ML estimates for real and hypothetical materials (not simulated directly).

| Crystal | Symmetry | Method | Shear modulus [GPa] |
|---|---|---|---|
| CrTa3(PO4)6 | R3 | ML-r2SCAN+U | 47.4 |
| Ba6Ti6Al14CuRh6 | C2/m | ML-r²SCAN | 32.5 |
| Ti3Co9Te4O18 | P-1 | ML-r2SCAN+U | 30.1 |
| Mg3Al3Ni2Te12Pb9 | I4mm | ML-r²SCAN | 19.6 |
| La3YAl8 | R3m | ML-r²SCAN | 50 |
| LaPdSbO6 | P312 | ML-r²SCAN | 55 |
| CaPd(SO4)2 | P-1 | ML-r²SCAN | 24.9 |
| Ba2Ra2AlCrO8 | R3 | ML-r2SCAN+U | 45.0 |
| Sc2GeSe5 | I4/mmm | ML-r2SCAN+rVV10 | 26.4 |
| NbPd14Zn | P4/mmm | ML-r²SCAN | 57 |
| Mg3Zr18WC16 | R-3m | ML-r²SCAN | 96 |
| La8VCo2Rh3 | R-3m | ML-GGA-PBEsol | 16.2 |
| Fe4IrGa5 | P4/mmm | ML-r²SCAN | 67 |
| Ba2V2Cu2BrF14 | Cm | ML-r2SCAN+U | 22.6 |
| Ca3La4Zr2ScSn2 | I4/mmm | ML-r²SCAN | 24.8 |
| Sr4MgGa3 | Pmm2 | ML-r²SCAN | 15.7 |
| RbSrAsO4 | Pnma | ML-r²SCAN | 28.6 |
| Ti9Al2InCo6 | P-43m | ML-r²SCAN | 68 |
| VNi3Ga2 | P4/mmm | ML-r²SCAN | 65 |
| Ni8LuB15O32 | P1 | ML-r2SCAN+U | 109 |
| YGe3 | P63/m | ML-r2SCAN+rVV10 | 45.3 |
| Sc2Co3B6 | Cmmm | ML-r²SCAN | 167 |
| La2MgNi3Ge4 | P-4m2 | ML-r²SCAN | 57 |
| YbZnSb2 | Pnma | ML-r²SCAN | 25.2 |